Properties predicted by machine learning for possibly hypothetical materials:

ML-r2SCAN+rVV10 run on ZrSiS–1L-ZrNCl interface finished: unrelaxed work of separation = 0.2 J/m²
an ML model of the study of adsorption in HSE06+D4 (starting from r2SCAN+rVV10's structures) run on CsInTmS3 [No. 62], (100) face finished: adsorption energy of CO by HSE06+D4 = -0.4 eV
ML-r2SCAN run on largely disordered NiPb/a-Al2O3 interface (remark: a learned potential made the glass) finished: unrelaxed work of separation = 0.3 J/m²
ML-r2SCAN run on SiIrPtO6 [P42/mnm] finished: predicted band gap = 0.0 eV
ML-HSE06 run on RaAuF6 [No. 2] finished: predicted band gap = 2.6 eV
ML-HSE06 + SOC run on Mg0.6875Cd0.3125Se/Mg0.3125Hg0.6875S heterojunction, strained to CdS (001) (remark: this method failed a lab check) finished: hole barrier from the first layer into the second = -0.2 eV
ML-r2SCAN+rVV10 run on YMgScSe4 [No. 74] finished: hole mass = 0.8 m_e
ML-r2SCAN run on Mg2Ga4Si5O18 [No. 66] finished: electron effective mass = 0.5 electron masses
ML-r2SCAN+rVV10 run on amorphous Zn81Sc13Ga6 oxide (remark: a learned potential made the glass) finished: formation energy = -1.9 eV/atom
ML-r2SCAN run on V5Ge3 [No. 140], neutral point defect v_Ge, Ge-rich finished: formation energy = 2.2 eV
ML-RPBE run on NbFeO3 [No. 161], (11-20) face finished: adsorption energy of H by RPBE = -0.2 eV
ML-r2SCAN+rVV10 run on Ga3Se4 [No. 10] finished: electron effective mass = 0.4 electron masses
ML-r2SCAN run on Nb3Se [No. 121], (110) face finished: work function = 3.5 eV
ML-r2SCAN run on NbCrN/β-Ga2O3 (-201) metal-semiconductor junction finished: interface energy = -1.5 J/m²
ML-r2SCAN run on Ba3Ca3Nb4Se7S7 [Pmmm], neutral S vacancy, S-rich finished: formation energy = 3.4 eV
ML-DD-RSH-CAM run on TlCd(NO2)3 [R3], interstitial H (remark: further charges may be stable) finished: transition level above valence band (+1/0) = 3.0 eV